Rough figures, taken from calculations and perturbed at random

formula & space group & system & method & remark & result \\
\hline
wurtzite AlN & - & As substituting for N & approximate HSE06 & As_N can rearrange into a lower defect & ε(+1/0) referenced to the valence band edge 1.24 eV \\
wurtzite ZnO & P63mc & Cu on Zn's site next to interstitial H & approximate HSE06 & - & binding energy for E_F pinned at the valence band's top 0.57 eV \\
La2O3 & P-3m1 & substitutional Sn on the La sublattice diffusing with a La vacancy in the -2 charge state, hexagonal & approximate HSE06 & - & migration barrier (within the (0 0 1) plane) 1.71 eV \\
InGaZnO4 & P2/m & Al on the Zn sublattice and the V_Zn defect side by side, an ordered alloy & approximate HSE06 & the host may rearrange around Al_Zn–v_Zn(+2); a lower state of Al_Zn–v_Zn(+2) may be missing; the host may rearrange around v_Zn(+1); a lower state of v_Zn(+1) may be missing & binding energy (positive if they attract) (Al_Zn(+1) + v_Zn(+1) → Al_Zn–v_Zn(+2)) -0.21 eV \\
α-quartz SiO2 & P3221 & substitutional Al on the Si sublattice next to As on the Si site & approximate HSE06 & - & binding energy (positive if they attract) (Fermi level at the valence band's top) 0.16 eV \\
quartz-type GeO2 & - & aluminum at a germanium site next to a N_O substitution & approximate HSE06 & - & transition level above valence band (0/-1) 2.89 eV \\
BeO & P63mc & Zn migration by the vacancy mechanism, wurtzite, on Be's site, paired with a vacancy of Be, charge -2 & approximate r2SCAN & - & energy barrier for diffusion (excluding formation) (within the (0 0 1) plane) 1.65 eV \\
β-Ga2O3 & - & nearest-neighbor pair of Ti replacing a Ga atom and a S_O substitution & approximate HSE06 & - & binding energy (positive if they attract) (Fermi level at the conduction band's bottom) -0.12 eV \\
corundum (Al2O3) & - & Al monovacancy with a vacancy on the O sublattice as its nearest neighbour & approximate HSE06 & - & -1/-2 transition level relative to the CBM (downward) 2.6 eV \\
wurtzite GaN & P63mc & zinc atom occupying a gallium site beside arsenic substituting for nitrogen & approximate HSE06 & As_N–Zn_Ga can rearrange into a lower defect & binding energy for all-neutral constituents 1.55 eV \\
HfZrO4 & Pc & extra, interstitial oxygen atom beside tungsten on the hafnium site, an ordered alloy & approximate HSE06 & - & defect-pair binding energy for W_Hf(+1) + O_i(-2) → W_Hf–O_i(-1) 0.56 eV \\
cubic Y2O3 & - & nearest-neighbor pair of N on the O site and substitutional Ge on the Y sublattice & approximate HSE06 & some electrons of Ge_Y–N_O(-3) may be the host's own; some electrons of Ge_Y(-2) may be the host's own & binding energy of the pair in charge state -3 0.29 eV \\
polar orthorhombic HfO2 & Pca21 & nearest-neighbour pair of F on the O sublattice and the C_O substitutional defect & approximate HSE06 & - & charge-conserving binding energy for C_O(-2) + F_O(+1) → C_O–F_O(-1) 0.55 eV \\
litharge-type SnO & - & diffusing Pd interstitials carrying total charge 0 & approximate HSE06 & - & diffusion barrier (within the (0 0 1) plane) 0.47 eV \\
orthorhombic Si2N2O & - & C_N-P_Si pair & approximate HSE06 & - & neutral complex dissociation energy 3.78 eV \\
β-Si3N4 & P63/m & Hf on Si's site next to Mg on Si's site & approximate HSE06 & - & binding energy for Hf_Si(0) + Mg_Si(0) → Hf_Si–Mg_Si(0) 0.38 eV \\